# Output of a DFT surrogate for materials that may not exist (not calculations)

Formula  Symmetry  Functional  ⟨ε2^inter⟩ (800–2500 nm)
AuPdFeIn₂Sc₂La  P4/nmm  ML-r²SCAN  37.1
Zn₂IrNb₅  I4/mmm  ML-r²SCAN  53.0
ScPtAs  Pnma  ML-r²SCAN  17.7
Os₃Yb  P6₃/mmc  ML-r²SCAN  60.0
Zn₂Ba₃S₂  C2/m  ML-r²SCAN  15.0
Cu₂In₃Sc₄La₄Ca₃  P4/mmm  ML-r²SCAN  36.3
Zr4Zn3SiAu4  P4/mmm  ML-r²SCAN  36.8
Y5CoAu4  P4/mmm  ML-r²SCAN  29.7
Zn₂NiTa₃P₂  P3m1  ML-r²SCAN  31.3
Sc10ZnCdBi3Sb3  P63/mcm  ML-r²SCAN  27.1
Al2Ag15F28  R3m  ML-r²SCAN  2.5
Hf3RhAu2Ge3  P-62m  ML-r²SCAN  23.4
BaCa8Al5Fe8Co  R3  ML-r²SCAN  31.0
La₃Si₂Ni₁₂As₃Pd₁₃  Cmmm  ML-r²SCAN  43.8
Zr₈Sr₁₂B₄P₂N₇  R-3  ML-r²SCAN+rVV10  15.7
Cu₂Ba₂Si  R-3m  ML-r²SCAN+rVV10  22.0
SnCr₂  Pnna  ML-r²SCAN  31.7
CaYPd2Al2  P-3m1  ML-r²SCAN  27.1
LaPd2RuSi2  P-3m1  ML-r²SCAN  26.4
Sn₂MoV  I4₁md  ML-r²SCAN  31.7
CuCa₂N  Cmcm  ML-r²SCAN  9.7
W₃Ga₂Al₂Sc₂  P-42m  ML-r²SCAN  32.9
ZnPtYSr  Amm2  ML-r²SCAN  39.6
ordered Sr₀.₂₅Ca₀.₇₅AgAu  Pm  ML-r²SCAN  32.4
Ga₄Cr₂Sr₃  C2/m  ML-r²SCAN  28.6
Rh₈Mn₇Y₂Ca₇  I-4m2  ML-r²SCAN  35.2
Mn₁₀Ta₈Sc₅C₁₂  Immm  ML-r²SCAN  30.5
La5AlGe2  I4/mcm  ML-r²SCAN  37.9
Mg₃TiSr₂Sb₄  P-4m2  ML-r²SCAN  4.5
ordered Sr₀.₅Ca₀.₅Al  Amm2  ML-r²SCAN  20.4
HfVFe₂  P4/mmm  ML-r²SCAN  33.7
ordered Ba₀.₈₇₅Sr₀.₀₆₂₅Ca₀.₀₆₂₅  P4/mmm  ML-r²SCAN  27.1